junction between In0.25Ga0.75As0.4375P0.5625 and AlAs1−xSbx (x = 0.4375) (substrate: GaAs(001)) by ML-HSE06 + spin-orbit coupling → estimated band gap Eg of the first layer 1.60 eV
Sr2YFe3O8 (P4/mmm, #123) by ML-r²SCAN+U → estimated direct-gap volume deformation potential aV 2.60 eV
Ca2RuO4 (Pbam, #55) by ML-r²SCAN+U → maximum sphere-projected spin moment 1.21 μB
MgFe12Co3O16 (P2/m) by ML-r²SCAN+U and HSE06 → IR intensity of the most intense mode 3803 km/mol
PdSn(NH3)4O4 (I41/amd, #141) by ML-r²SCAN+rVV10 → me* in the ab plane 1.27 m0
Ba8MgSb6 (P21/c, #14) by ML-r²SCAN+rVV10 → maximum phonon gap 40 1/cm
Li4Rb3KH8 (R-3m, #166) by ML-r²SCAN+rVV10 shifted to the HSE06 gap → estimated absorption onset energy minus bandgap 0.245 eV
Cu2Pd3Sn4Ge (P-4m2, #115) by ML-r²SCAN → Im ε_inter at ħω = 0.5 eV 108
ScIr2AlSi (P4/nmm) by ML-r²SCAN → smallest principal Drude plasma energy ħω_p 3.96 eV
Ta3GaC (Fmm2, #42) by ML-r²SCAN → high-frequency edge of the phonon DOS 692 1/cm
Ho4GaSe3 (R-3m, #166) by ML-r²SCAN → average volume per atom 24.0 A^3/atom
Ba7GeO4(BO3)3Br (P63mc, #186) by ML-r²SCAN shifted to the HSE06 gap → direct-transition absorption coefficient α(589 nm) 0.0 per μm
Ir2CuGa3 (C2, #5) by ML-r²SCAN (remark: probably metallic, and in good metals electrons carry most of the heat) → minimum lattice thermal conductivity κ_min 0.88 W m⁻¹ K⁻¹
HfSn2 (Fddd, #70) by ML-r²SCAN → universal anisotropy index (5G_V/GR + KV/KR − 6) 0.277
In4SiGePd4 (Pmmn, #59) by ML-r²SCAN → cohesive energy Ec 3.86 eV atom⁻¹
Mn10H18N2O7Zn (P-1, #2) by ML-r²SCAN+rVV10 shifted to the HSE06 gap → theoretical maximum power conversion efficiency of a 0.5 μm thick solar cell from direct absorption 6.4 %
KCoF3 (Pm-3m) by ML-r²SCAN+U shifted to the HSE06 gap → constringence 74
Ag2FeYO4 (P1, #1) by ML-r²SCAN+U → elastic constant C11 175 GPa
SiSe (Cmc21, #36) by ML-r²SCAN+rVV10 and r²SCAN → absolute value of the hydrostatic piezoelectric modulus dh 6.39 pC/N
Sr3Nb4O12 (Im-3, #204) by ML-r²SCAN → density 5.43 g/cm³
C6H18SSn2 (C2/c, #15) by ML-r²SCAN+rVV10 → cohesive energy Ec 3.79 eV atom⁻¹
BaSrGe14N20 (P21/c, #14), C_{N} defect, in the growth regime where the defect forms most readily by ML-r²SCAN with HSE06 band edges (remark: further charges may be stable) → formation energy at the VBM for charge state +2 0.85 eV
ordered Hf0.5Ti1.5C (P-3m1, #164) by ML-r²SCAN → Debye characteristic temperature 385 K
ordered Rb0.75K0.25F (Cmmm, #65) by ML-r²SCAN + spin-orbit coupling → spin splitting of the conduction band 0.0 meV